Calculated results with some random noise added

4H-SiC, Mg at a site normally held by Si in the first coordination shell of F substituting for C by approximate HSE06 -> pair binding energy for a Fermi level at the valence band's top 2.06 eV
wurtzite ZnO, V_Zn-H_i pair by approximate HSE06 -> fixed-charge binding energy for v_Zn(0) + H_i(+1) → v_Zn–H_i(+1) 1.83 eV
2H-AlN, Be_Al-Ti_Al pair by approximate HSE06 -> neutral complex dissociation energy 3.36 eV
HfZrO4 in Pc, one W atom in place of a host Hf atom next to the Al_Hf substitutional defect, an ordered alloy by approximate HSE06 -> binding energy (positive if they attract) (Al_Hf(-1) + W_Hf(0) → Al_Hf–W_Hf(-1)) 0.47 eV